{"compound": "Cs2RbK2ReO6", "space_group": "P4/mmm", "method": "ML-HSE06", "electronic dielectric constant": 3.19}
{"compound": "LaFe5P3", "space_group": "Cmcm", "method": "ML-r2SCAN", "plasma energy ħω_p [eV]": 2.06}
{"compound": "Cs2LiDyCl6", "space_group": "Fm-3m", "method": "ML-HSE06", "electronic dielectric constant": 2.82}
{"compound": "PtSi15O32", "space_group": "P1", "system": "neutral vacant O site, O-rich", "method": "ML-r2SCAN", "E_form [eV]": 2.69}
{"compound": "Ge5Ti2O14", "space_group": "P-4n2", "system": "(112) surface plane", "method": "ML-r2SCAN", "γ_surf [J m-2]": 1.12}
{"compound": "CsRbTiBr3", "space_group": "Pnma", "method": "ML-r2SCAN+rVV10", "average electron effective mass [mₑ]": 6.9}
{"compound": "GaAs0.125Sb0.875–Cd0.5625Mg0.4375S0.5Se0.5 heterointerface grown on InP(001)", "method": "ML-HSE06+SOC", "remark": "this method failed a lab check", "barrier height for holes going from the first layer to the second layer [eV]": 2.17}
{"compound": "YAs/AlGaN2(10-10) Schottky junction", "method": "ML-r2SCAN", "γ_int [J m-2]": 1.55}
{"compound": "Hf", "space_group": "P63/mmc", "system": "isolated O solute atom", "method": "ML-r2SCAN", "impurity solution energy relative to its pure element [eV]": -2.93}
{"compound": "ordered CaTe0.5Se0.5", "space_group": "P4/mmm", "method": "ML-r2SCAN+rVV10", "average electron effective mass [mₑ]": 0.38}
{"compound": "RhIn2", "space_group": "Fm-3m", "method": "ML-r2SCAN", "average linear thermal expansion coefficient at 300 K [ppm/K]": 12.3}
{"compound": "Cu2CTe3", "space_group": "P1", "method": "ML-r2SCAN+rVV10", "estimated E_gap [eV]": 0.00}
{"compound": "ScRhO", "space_group": "P4/nmm", "method": "ML-r2SCAN", "estimated E_gap [eV]": 0.00}
{"compound": "KBe2(BO3)F2", "space_group": "R32", "method": "ML-r2SCAN", "remark": "without LO-TO splitting", "highest Γ-point phonon frequency [cm-1]": 1281}
{"compound": "Dy6Zr3CdGa4P4S16", "space_group": "P21/c", "method": "ML-r2SCAN", "ε_elec from r2SCAN": 9.0}
{"compound": "Se4ZnGa", "space_group": "Cmmm", "method": "ML-r2SCAN", "plasma energy ħω_p [eV]": 4.38}
{"compound": "NaAlTe2", "space_group": "I4/mcm", "system": "(112) surface plane", "method": "ML-r2SCAN+rVV10", "ionization potential [eV]": 5.32}
{"compound": "Sb dissolved in Ru at 800 K", "method": "ML-r2SCAN", "free energy change per solute atom on segregation from the bulk to grain boundaries [eV]": -0.76}
{"compound": "RaYCuTcH13", "space_group": "Cc", "system": "vacant Tc site", "method": "ML-r2SCAN with HSE06 band edges", "remark": "further charges may be stable", "(+/0) CTL above the VBM [eV]": 1.72}
{"compound": "GaAs/Zn0.6875Cd0.3125S0.625Se0.375 on GaAs(001)", "method": "ML-HSE06+SOC", "remark": "this method failed a lab check", "barrier height for electrons going from the first layer to the second layer [eV]": -0.12}
{"compound": "NH4WCl6", "space_group": "C2/c", "method": "ML-HSE06", "estimated E_gap [eV]": 1.55}
{"compound": "K2PbF6", "space_group": "Fm-3m", "method": "ML-HSE06", "estimated E_gap [eV]": 5.75}
{"compound": "Ga(CH2La2)(CH4La2)(CH5VO3La2)2(VO3)(OH)2·H2O", "space_group": "P1", "method": "ML-HSE06+D3", "estimated E_gap [eV]": 2.49}
{"compound": "Y6TeO12", "space_group": "R-3", "system": "migration of the Y vacancy, ion charge: 3, path: the easiest", "method": "ML-HSE06 on a learned potential's paths", "E_mig [eV]": 2.75}
{"compound": "Th5ZnSb4", "space_group": "R-3m", "method": "ML-r2SCAN", "estimated E_gap [eV]": 0.00}
{"compound": "ZnAlCrSe4", "space_group": "Imma", "method": "ML-r2SCAN", "enthalpy of formation [eV/atom]": -0.92}
{"compound": "Pn-3m Ag2O(100) on F-43m CdS(110)", "method": "ML-r2SCAN+rVV10 with HSE06 band edges", "barrier height for holes going from the film to the substrate [eV]": 0.51}
{"compound": "KNbO3–PbSnO3 heterointerface grown on Ba0.5Sr0.5TiO3(001)", "method": "an ML model of a dielectric-dependent hybrid+SOC", "remark": "this method failed a lab check", "barrier height for electrons going from the first layer to the second layer [eV]": 0.72}
{"compound": "TbTh2Si2", "space_group": "P4/mbm", "method": "ML-r2SCAN", "remark": "4f levels left out", "estimated E_gap [eV]": 0.00}
{"compound": "SrVO3/AlAs(110) Schottky junction", "method": "ML-r2SCAN with HSE06 band edges", "remark": "this method failed a lab check", "n-type SBH [eV]": 1.56}
{"compound": "CaBOF3", "space_group": "P21/c", "method": "ML-r2SCAN", "average electron effective mass [mₑ]": 0.60}
{"compound": "LiHf2Ta3P6", "space_group": "P63/mcm", "method": "ML-r2SCAN", "plasma energy ħω_p [eV]": 2.55}